## monoclinic ordered SiSe1.5S0.5 (space group C2, #5), V(S) center, Δμ at the growth limit of lowest defect ΔHf
ML-r²SCAN+rVV10 with HSE06 band edges results
remark: further charges may be stable
formation energy (EF = Eg/2): 1.40 eV